At the ML-HSE06 hybrid DFT level, the Sc(S) defect in IrSbS (space group Pbca) (remark: further charges may be stable) shows a charge-state transition level (0/−) referenced to the VBM of 0.74 eV.

According to ML-HSE06 hybrid DFT, the Ce(Na) defect in NaPbB5O9 (space group P2_1/c) (remark: further charges may be stable) has a charge-state transition level (0/−) referenced to the VBM of 5.27 eV.

At the ML-r2SCAN with HSE06 band edges level, the V(Ag) defect in Ag2HfTe3 (space group C2/m) (remark: further charges may be stable) shows a charge-state transition level (0/−) referenced to the VBM of 0.00 eV.

At the ML-r2SCAN+rVV10 with HSE06 band edges level, the P(i) defect in Sr5GeP2 (space group P2_1/c) (remark: further charges may be stable) shows a charge-state transition level (0/−) referenced to the VBM of 0.49 eV.

According to ML-r2SCAN with HSE06 band edges, the N(O) defect in BaWO4 (space group I4_1/a) (remark: further charges may be stable) has a charge-state transition level (0/−) referenced to the VBM of 2.65 eV.

At the ML-DD-RSH-CAM level, the Mg(Sc) defect in Sc2SSe2 (space group Immm) (remark: further charges may be stable) shows a charge-state transition level (0/−) referenced to the VBM of 0.02 eV.

At the ML-DD-RSH-CAM level, the Pb(Tl) defect in KTl2AlF6 (space group Fm-3m) (remark: further charges may be stable) shows a charge-state transition level (0/−) referenced to the VBM of 6.13 eV.

According to ML-HSE06 hybrid DFT, the Ni(O) defect in Ca4P6O19 (space group P-1) (remark: further charges may be stable) has a charge-state transition level (0/−) referenced to the VBM of 4.22 eV.

According to ML-r2SCAN with HSE06 band edges, a vanadium atom occupying an In lattice site in InGaP2 (space group I-42d) (remark: further charges may be stable) has a charge-state transition level (0/−) referenced to the VBM of 1.66 eV.

According to ML-HSE06 hybrid DFT, the Ni(Zn) defect in ZnS (space group R3m) (remark: further charges may be stable) has a charge-state transition level (0/−) referenced to the VBM of 2.32 eV.

According to ML-HSE06 hybrid DFT, the Sb(Ge) defect in Ba2GeTe2Se2 (space group P2_1/m) (remark: further charges may be stable) has a charge-state transition level (0/−) referenced to the VBM of 0.85 eV.

At the ML-r2SCAN with HSE06 band edges level, the H(i) defect in AuAlWO6 (space group P222) (remark: further charges may be stable) shows a charge-state transition level (0/−) referenced to the VBM of 2.82 eV.

At the ML-r2SCAN with HSE06 band edges level, the Mg(Ga) defect in InGa7O12 (space group P-1) (remark: further charges may be stable) shows a charge-state transition level (0/−) referenced to the VBM of 1.25 eV.

According to ML-r2SCAN+rVV10 with HSE06 band edges, the Se(Br) defect in K2PrBr5 (space group Pnma) (remark: further charges may be stable; 4f levels left out) has a charge-state transition level (0/−) referenced to the VBM of 1.97 eV.

According to ML-HSE06 hybrid DFT, Li on Cd's site in Cd3HgTe4 (space group I-42m) (remark: further charges may be stable) has a charge-state transition level (0/−) referenced to the VBM of 0.03 eV.

At the ML-r2SCAN with HSE06 band edges level, the Mg(Al) defect in LaMn3AlN4 (space group P4_2/m) (remark: further charges may be stable) shows a charge-state transition level (0/−) referenced to the VBM of 0.18 eV.